Estimated by a model fitted to DFT

{"compound": "Ag(111)–BaO-terminated cubic perovskite-type BaSnO3(001) interface", "method": "ML-estimated r²SCAN+rVV10", "remark": "this method failed a lab check: a work of adhesion's change between two substrates", "ideal work of separation (W_sep) [J/m²]": 0.57}
{"compound": "Au(111) on Pd2Si(10−11) (Fe2P structure)", "method": "ML-estimated r²SCAN+rVV10", "remark": "this method has passed no lab check, and failed one on pairs that react", "ideal work of separation (W_sep) [J/m²]": 2.27}
{"compound": "P6/mmm NdGa2(10-12) on Pm-3m TmAu(110)", "method": "ML-estimated r²SCAN+rVV10", "separation work [J/m²]": 2.09}
{"compound": "P4/mbm Mo3B2(100) on Pnma CaH2(011)", "method": "ML-estimated r²SCAN+rVV10", "remark": "this method failed a lab check: work of separation", "separation work [J/m²]": 2.64}
{"compound": "Cc Cu2GeSe3(010) on top of P-4m2 InGaP2(112) [zincblende (110)]", "method": "ML-estimated r²SCAN+rVV10", "separation work [J/m²]": 1.52}
{"compound": "Al(111)–cuprite-type Cu2O(111) interface", "method": "ML-estimated r²SCAN+rVV10", "remark": "this method failed a lab check: a work of adhesion's change between two substrates", "ideal work of separation (W_sep) [J/m²]": 2.04}
{"compound": "Pm-3m Ti3InN(111) on top of P4/mmm BaNb4O6(001)", "method": "ML-estimated r²SCAN+rVV10", "separation work [J/m²]": 2.31}
{"compound": "I4/mcm Ta2Si(112) on top of P6_3mc CdSe(0001)B", "method": "ML-estimated r²SCAN+rVV10", "remark": "this method failed a lab check: work of separation", "separation work [J/m²]": 1.76}
{"compound": "Immm Rb2PtS2(011) on top of Fm-3m SrSe(100)", "method": "ML-estimated r²SCAN+rVV10", "separation work [J/m²]": 0.3}
{"compound": "I4/mcm Ta2Ni(211) on top of P-3m1 HfSe2(0001)", "method": "ML-estimated r²SCAN+rVV10", "remark": "this method failed a lab check: work of separation", "separation work [J/m²]": 1.41}
{"compound": "Fm-3m Ag(100) on I-42d AgInTe2(001)", "method": "ML-estimated r²SCAN+rVV10", "remark": "this method failed a lab check: work of separation", "separation work [J/m²]": 1.36}
{"compound": "Pm-3m BaMoO3(100) on top of Pnma CsPbBr3(010)", "method": "ML-estimated r²SCAN+rVV10", "remark": "this method failed a lab check: work of separation", "separation work [J/m²]": 1.18}
{"compound": "Fd-3m ScNi2(100) on Im-3m Nb(110)", "method": "ML-estimated r²SCAN+rVV10", "separation work [J/m²]": 3.96}
{"compound": "Ag(111)–orthorhombic perovskite-type LaInO3(001) interface", "method": "ML-estimated r²SCAN+rVV10", "remark": "this method failed a lab check: a work of adhesion's change between two substrates", "ideal work of separation (W_sep) [J/m²]": 0.97}
{"compound": "Fm-3m DyH2(111) on top of Pm-3m SmRh(111)", "method": "ML-estimated r²SCAN+rVV10", "separation work [J/m²]": 2.13}
{"compound": "Fd-3m LuIr2(110) on top of Cmc2_1 Gd3GaO6(110)", "method": "ML-estimated r²SCAN+rVV10", "remark": "this method failed a lab check: work of separation", "separation work [J/m²]": 2.08}